1. film of Ce(001) on Si₃N₄(101̄0) (β-silicon nitride type): ML-r2SCAN+rVV10 with HSE06 band edges Schottky barrier to the conduction band 3.0 eV
2. C14 YRu₂, (213̄0) surface plane: ML-r2SCAN+rVV10 specific surface energy 2.4 J/m^2
3. sodium indate in P2₁/c, No. 14, native In interstitial: ML-HSE06 (remark: further charges may be stable) (+/0) defect level above the top of the valence band 3.0 eV
4. 1L HfSe₂ supported on NbS₂: ML-r2SCAN+rVV10 unrelaxed work of adhesion 0.3 J/m^2
5. BO(OH) in Pmn2₁, No. 31: ML-r²SCAN bulk modulus B0 93 GPa
6. Sr2SnVO6 in P-1: ML-r2SCAN+U electron band mass 3 m_e
7. TlLaCu₂F₈ in I422, No. 97: ML-r²SCAN predicted Eg 1.8 eV
8. interface of InAs₀.₉₃₇₅Sb₀.₀₆₂₅ with In₀.₁₂₅Ga₀.₈₇₅Sb, pseudomorphic on In₀.₀₆₂₅Al₀.₉₃₇₅Sb(001): ML-HSE06 + spin-orbit coupling (remark: this method failed a lab check) valence band lineup (InAs₀.₉₃₇₅Sb₀.₀₆₂₅ measured from In₀.₁₂₅Ga₀.₈₇₅Sb) -0.5 eV